According to ML-r²SCAN with HSE06's shift, amorphous Si57La37Y6 oxynitride with 58% N (remark: a learned potential made the glass; this method failed a lab check) has a predicted Tauc optical gap of 3.9 eV.
At the ML-r²SCAN with HSE06's shift level, Zr₁₂.₁Ta₈.₉Ge₈Hf₂.₉O₆₈.₂ glass (remark: a learned potential made the glass; this method failed a lab check) shows a predicted Tauc optical gap of 5.0 eV.
At the ML-r²SCAN with HSE06's shift level, SbTeSe glass (atomic ratio Sb:Te:Se = 4:21:75) (remark: a learned potential made the glass; this method failed a lab check) shows a predicted Tauc optical gap of 1.0 eV.
At the ML-r²SCAN with HSE06's shift level, amorphous Al73Cu27 oxynitride with 39% N (remark: a learned potential made the glass; this method failed a lab check) shows a predicted Tauc optical gap of 3.6 eV.
According to ML-r²SCAN with HSE06's shift, amorphous Si70Mo21Al9 oxide (remark: a learned potential made the glass; this method failed a lab check) has a predicted Tauc optical gap of 4.4 eV.
At the ML-r²SCAN with HSE06's shift level, Hf–Al–Si–O–N glass (18.5 at.% Hf, 12.3 at.% Al, 10.3 at.% Si, 24.7 at.% O and 34.2 at.% N) (remark: a learned potential made the glass; this method failed a lab check) shows a predicted Tauc optical gap of 3.7 eV.
At the ML-r²SCAN with HSE06's shift level, amorphous Ge34P25Si17Te24 (remark: a learned potential made the glass; this method failed a lab check) shows a predicted Tauc optical gap of 0.5 eV.
According to ML-r²SCAN with HSE06's shift, amorphous Sb50Ge22Se28 (remark: a learned potential made the glass; this method failed a lab check) has a predicted Tauc optical gap of 0.3 eV.
At the ML-r²SCAN with HSE06's shift level, aluminum silicon titanium oxide glass (Al0.61Si0.31Ti0.08O1.695) (remark: a learned potential made the glass; this method failed a lab check) shows a predicted Tauc optical gap of 4.4 eV.
According to ML-r²SCAN with HSE06's shift, amorphous Ga11In11Se78 (remark: a learned potential made the glass; this method failed a lab check) has a predicted Tauc optical gap of 1.3 eV.
At the ML-r²SCAN with HSE06's shift level, GeAsSe glass (atomic ratio Ge:As:Se = 7:17:76) (remark: a learned potential made the glass; this method failed a lab check) shows a predicted Tauc optical gap of 1.6 eV.
At the ML-r²SCAN with HSE06's shift level, Al₂₈.₁Zr₆Ta₃.₄O₆₂.₅ glass (remark: a learned potential made the glass; this method failed a lab check) shows a predicted Tauc optical gap of 5.2 eV.
At the ML-r²SCAN with HSE06's shift level, AlAsSe glass (atomic ratio Al:As:Se = 10:14:76) (remark: a learned potential made the glass; this method failed a lab check) shows a predicted Tauc optical gap of 1.5 eV.
According to ML-r²SCAN with HSE06's shift, amorphous As20Ti4Se76 (remark: a learned potential made the glass; this method failed a lab check) has a predicted Tauc optical gap of 1.5 eV.
According to ML-r²SCAN with HSE06's shift, amorphous Te81P12Y7 oxide (remark: a learned potential made the glass; this method failed a lab check) has a predicted Tauc optical gap of 3.6 eV.
At the ML-r²SCAN with HSE06's shift level, amorphous Si60B40 oxynitride with 20% N (remark: a learned potential made the glass; this method failed a lab check) shows a predicted Tauc optical gap of 5.7 eV.
At the ML-r²SCAN with HSE06's shift level, amorphous W53Si38Ca9 oxynitride with 31% N (remark: a learned potential made the glass; this method failed a lab check) shows a predicted Tauc optical gap of 3.5 eV.
According to ML-r²SCAN with HSE06's shift, amorphous Hf55Si28La11Al6 oxynitride with 25% N (remark: a learned potential made the glass; this method failed a lab check) has a predicted Tauc optical gap of 4.2 eV.
At the ML-r²SCAN with HSE06's shift level, amorphous Al31S54Se15 (remark: a learned potential made the glass; this method failed a lab check) shows a predicted Tauc optical gap of 2.8 eV.
At the ML-r²SCAN with HSE06's shift level, GeAsSe glass (atomic ratio Ge:As:Se = 47:21:32) (remark: a learned potential made the glass; this method failed a lab check) shows a predicted Tauc optical gap of 0.6 eV.
According to ML-r²SCAN with HSE06's shift, GeAsSbS glass (atomic ratio Ge:As:Sb:S = 12:10:7:71) (remark: a learned potential made the glass; this method failed a lab check) has a predicted Tauc optical gap of 2.3 eV.
According to ML-r²SCAN with HSE06's shift, amorphous Al54Pb16Zr17Ge13 oxide (remark: a learned potential made the glass; this method failed a lab check) has a predicted Tauc optical gap of 4.5 eV.
At the ML-r²SCAN with HSE06's shift level, Si–Y–Mg–O–N glass (30.2 at.% Si, 8.24 at.% Y, 0.78 at.% Mg, 35.25 at.% O and 25.53 at.% N) (remark: a learned potential made the glass; this method failed a lab check) shows a predicted Tauc optical gap of 4.9 eV.
According to ML-r²SCAN with HSE06's shift, SbSeS glass (atomic ratio Sb:Se:S = 48:48:4) (remark: a learned potential made the glass; this method failed a lab check) has a predicted Tauc optical gap of 1.0 eV.